# A fitted model's guesses for known or invented materials (not first-principles results)

Crystal	Theory	Remark	Formation energy E_f [eV atom⁻¹]
amorphous Ge0.45Si0.08Sb0.04Te0.2Se0.23	ML-r²SCAN+D3	a learned potential made the glass	-0.01